Surrogate-model predictions

* litharge-type SnO, Nb on Sn's site next to W on Sn's site: ML-estimated HSE06 neutral binding energy 0.11 eV
* wurtzite ZnO (P63mc), nearest-neighbour configuration of B occupying one Zn site and a single Ni interstitial: estimated HSE06 charge-conserving binding energy for B_Zn(+1) + Ni_i(0) → B_Zn–Ni_i(+1) 0.61 eV
* fluorite CeO2, complex of an interstitial Cl atom and the C interstitial at nearest-neighbour separation: ML-predicted HSE06 complex binding energy, C_i(0) + Cl_i(0) → C_i–Cl_i(0) 0.99 eV
* 2H-AlN, complex of one Sc atom in place of a host Al atom and a single Re atom replacing Al at nearest-neighbour separation: ML-estimated HSE06 binding energy of the pair in charge state +2 0.06 eV
* HfZrO4 (Pc), nearest-neighbor pair of substitutional Ta on the Hf sublattice and Ag in place of one Hf atom, an ordered alloy: ML-HSE06 binding energy (positive if they attract) (between neutral defects) 4.17 eV
* wurtzite BeO, complex of a C_O substitution and Cl at an O site: surrogate HSE06 energy lowering upon pairing, C_O(+3) + Cl_O(+1) → C_O–Cl_O(+4) -1.18 eV
* ferroelectric orthorhombic HfO2, complex of substitutional W on the Hf site and one Te atom in place of a host O atom at nearest-neighbour separation: surrogate HSE06 charge-neutral pair binding energy 0.93 eV
* cubic GaP, La on the Ga sublattice and one H atom in an interstitial position on neighbouring sites: ML-predicted HSE06 binding energy of the pair in charge state +1 0.46 eV
* HfSiO4 (I41/amd), Te_O-Zr_Hf pair: ML-HSE06 binding energy of the pair in charge state -1 0.48 eV
* wurtzite GaN, extra Be atom between lattice sites next to substitutional Mo on the Ga site: ML-estimated HSE06 complex binding energy with E_F at mid-gap -0.38 eV
* cubic diamond (C), single N interstitial next to Al on the C sublattice: ML-predicted HSE06 binding energy of the complex formed via Al_C(-1) + N_i(+1) → Al_C–N_i(0) 2.55 eV
* 4H-SiC (P63mc), Ni on Si's site next to P on Si's site: estimated HSE06 binding energy (positive if they attract) (Ni_Si(-2) + P_Si(+1) → Ni_Si–P_Si(-1)) 0.89 eV
* α-Al2O3 (R-3c), Fe_Al substitutional defect next to a single B atom replacing Al: ML-predicted HSE06 binding energy (positive if they attract) (B_Al(0) + Fe_Al(-2) → B_Al–Fe_Al(-2)) 0.7 eV
* diamond cubic Si (Fd-3m), Se on Si's site next to interstitial Fe: estimated HSE06 binding energy of the pair in charge state +1 0.43 eV
* bulk 2H-MoS2, Be substituting for Mo next to one Te atom in place of a host S atom: ML-predicted HSE06 defect-pair binding energy for Be_Mo(-2) + Te_S(0) → Be_Mo–Te_S(-2) 0.55 eV
* zinc-blende GaAs (F-43m), Mn on the Ga sublattice directly beside As occupying one Ga site: ML-estimated HSE06 binding energy of the pair in charge state -1 0.18 eV